Estimated by a model fitted to DFT

| compound | space group | case | theory | remark | result |
|---|---|---|---|---|---|
| α-Al2O3 | - | Be in place of one Al atom paired with F replacing an O atom | ML-estimated HSE06 | shallow levels aren't counted | transition level for +1/0 relative to the VBM 0.64 eV |
| polar orthorhombic HfO2 | - | C_O-Na_i pair | ML-estimated HSE06 | - | binding energy (positive if they attract) (C_O(+4) + Na_i(+1) → C_O–Na_i(+5)) -0.37 eV |
| alpha-quartz SiO2 | P3221 | Sr substituting for Si and one Ge atom in place of a host Si atom side by side | ML-predicted HSE06 | - | binding energy of the complex formed via Ge_Si(0) + Sr_Si(-1) → Ge_Si–Sr_Si(-1) 0.22 eV |
| diamond-cubic Ge | Fd-3m | Be on Ge's site next to interstitial F | estimated HSE06 | - | Fermi-level-dependent binding energy at the valence band's top 1.25 eV |
| monoclinic ZrO2 | P21/c | Si on the Zr site next to a Ni_i interstitial | ML-predicted HSE06 | - | binding energy (positive if they attract) (Si_Zr(0) + Ni_i(+1) → Si_Zr–Ni_i(+1)) 1.11 eV |
| C | - | mobile interstitial W with charge +1, diamond-cubic | estimated r2SCAN | - | diffusion barrier 3.09 eV |
| GaSb | F-43m | Ca migration by the vacancy mechanism, zinc-blende, on Ga's site, paired with a vacancy of Ga, charge -2 | estimated HSE06 | - | activation energy for migration 2.02 eV |
| Hf0.5Zr0.5O2 in hafnia's polar orthorhombic form, with Hf and Zr in alternate (001) planes | - | 1NN complex of a single Cu interstitial with substitutional P on the Zr site | ML-HSE06 | shallow levels aren't counted | transition level above valence band (+2/0) 4 eV |